Estimates for ideal, clean interfaces

{"compound": "P-4m2 AlInP₂(112) [zincblende (110)] with an Im-3m tantalum(110) overlayer", "method": "estimated r²SCAN+rVV10", "remark": "this method failed a lab check: work of separation", "interface separation energy [J/m2]": 2.79}
{"compound": "Fm-3m cesium hexachloroplatinate (110) with a Pm-3n tungsten(110) overlayer", "method": "estimated r²SCAN+rVV10", "remark": "this method failed a lab check: work of separation", "interface separation energy [J/m2]": 1.61}
{"compound": "Fm-3m lead selenide (110) with a R32 trinickel diselenide (01-12) overlayer", "method": "estimated r²SCAN+rVV10", "remark": "this method failed a lab check: work of separation", "interface separation energy [J/m2]": 0.78}
{"compound": "Cmcm ZrGe2(021) on F-43m SiGe(110)", "method": "estimated r²SCAN+rVV10", "remark": "this method failed a lab check: work of separation", "interface separation energy [J/m2]": 1.88}
{"compound": "P-3m1 Cs₂PtC₂(10-10) with a Pm-3m VTc(110) overlayer", "method": "estimated r²SCAN+rVV10", "remark": "this method failed a lab check: work of separation", "interface separation energy [J/m2]": 0.69}
{"compound": "P-6m2 tungsten carbide (11-20) with a Pm-3m SrHg(111) overlayer", "method": "estimated r²SCAN+rVV10", "interface separation energy [J/m2]": 2.52}
{"compound": "I4/mcm W5Si3(110) on P63/mcm Zr5Ge3(10-10)", "method": "estimated r²SCAN+rVV10", "interface separation energy [J/m2]": 3.92}
{"compound": "Pnma gadolinium orthogallate (001) with an I4/m Zr₅Te₄(100) overlayer", "method": "estimated r²SCAN+rVV10", "remark": "this method failed a lab check: work of separation", "interface separation energy [J/m2]": 1.26}
{"compound": "Pm-3m iron rhodium (111) with an I4/mmm NbPd₃(112) overlayer", "method": "estimated r²SCAN+rVV10", "interface separation energy [J/m2]": 3.62}
{"compound": "Fddd silver selenate (111) with a Fm-3m silver(110) overlayer", "method": "estimated r²SCAN+rVV10", "remark": "this method failed a lab check: work of separation", "interface separation energy [J/m2]": 1.33}
{"compound": "Pnma dinickel germanide (100) with a Pnma hafnium monosilicide (210) overlayer", "method": "estimated r²SCAN+rVV10", "interface separation energy [J/m2]": 2.89}
{"compound": "Fdd2 Sr3As4(110) on Pbam PbZrO3(001)", "method": "estimated r²SCAN+rVV10", "interface separation energy [J/m2]": 1.04}